Estimates for ideal, clean interfaces

Formula; Functional; Remark; Result
I4/m Nb5Se4(100) on Pm-3m LiTl(100); ML-estimated r2SCAN+rVV10; -; work of interfacial separation 0.7 J/m2
orthorhombic platinum monogermanide (101)/orthorhombic Hf₃AlN(001); ML-estimated r2SCAN+rVV10; -; work of interfacial separation 3.3 J/m2
rhombohedral nickel(II) sulfide (112̄0)/A15 Nb₃Te(100); ML-estimated r2SCAN+rVV10; -; work of interfacial separation 3.4 J/m2
Y(0001) on InTaO4(−111) (wolframite structure); ML-estimated r2SCAN+rVV10; this method failed a lab check: a work of adhesion's change between two substrates; work of separation (WoS) 3.6 J/m2
C2/c CaAl4O7(110) on Pna21 BeSiN2(100); ML-estimated r2SCAN+rVV10; -; work of interfacial separation 2.2 J/m2
cubic TaIr₃(100)/hexagonal niobium disilicide (101̄0); ML-estimated r2SCAN+rVV10; -; work of interfacial separation 5.4 J/m2
orthorhombic YGe₃(010)/orthorhombic hafnium monosilicide (001); ML-estimated r2SCAN+rVV10; -; work of interfacial separation 2.4 J/m2
hexagonal magnesium(0001)/tetragonal zirconia(001); ML-estimated r2SCAN+rVV10; this method failed a lab check: work of separation; work of interfacial separation 1 J/m2
fcc palladium(100)/cubic ruthenium aluminide (110); ML-estimated r2SCAN+rVV10; -; work of interfacial separation 4.3 J/m2
orthorhombic zirconium digermanide (021)/cubic Ir₃Ge₇(110); ML-estimated r2SCAN+rVV10; -; work of interfacial separation 2.1 J/m2
Fm-3m LaSe(100) on Pm-3m CoAl(100); ML-estimated r2SCAN+rVV10; -; work of interfacial separation 3.1 J/m2
wurtz-stannite AgCd₂GaS₄(100)/tetragonal zinc germanium arsenide (110); ML-estimated r2SCAN+rVV10; -; work of interfacial separation 0.7 J/m2
ruthenium aluminide (110) on a C54-structured titanium disilicide (010) substrate; ML-estimated r2SCAN+rVV10; this method has passed no lab check, and failed one on pairs that react; work of separation (WoS) 4.3 J/m2
Im-3m Na(110) on Fm-3m RbBr(100); ML-estimated r2SCAN+rVV10; this method failed a lab check: work of separation; work of interfacial separation 0.1 J/m2
Fm-3m Ag(100) on P4/nmm Ba2OTe(001); ML-estimated r2SCAN+rVV10; this method failed a lab check: work of separation; work of interfacial separation 0.6 J/m2
cubic iron(110)/hexagonal CaIn₂P₂(101̄0); ML-estimated r2SCAN+rVV10; this method failed a lab check: work of separation; work of interfacial separation 1.9 J/m2
hexagonal Hf₅Si₃(101̄1)/cubic Co₂MnSi(110); ML-estimated r2SCAN+rVV10; -; work of interfacial separation 3.5 J/m2
rhombohedral PtTe(0001)/tetragonal BaCu₂O₂(100); ML-estimated r2SCAN+rVV10; this method failed a lab check: work of separation; work of interfacial separation 0.7 J/m2
tetragonal barium ditelluride (112)/half-Heusler VFeSb(110); ML-estimated r2SCAN+rVV10; -; work of interfacial separation 2 J/m2
P-6m2 LiPd(10-10) on I4/mmm TiGa3(101); ML-estimated r2SCAN+rVV10; -; work of interfacial separation 3 J/m2
cubic V₃Sn(100)/orthorhombic distrontium germanide (100); ML-estimated r2SCAN+rVV10; this method failed a lab check: work of separation; work of interfacial separation 1.7 J/m2
fcc copper(110)/L12 trinickel silicide (100); ML-estimated r2SCAN+rVV10; -; work of interfacial separation 4.3 J/m2
orthorhombic HfGeTe₄(010)/orthorhombic ZrGeTe₄(010); ML-estimated r2SCAN+rVV10; -; work of interfacial separation 0.3 J/m2
hexagonal cobalt(0001)/cubic lithium bromide (100); ML-estimated r2SCAN+rVV10; this method failed a lab check: work of separation; work of interfacial separation 0.4 J/m2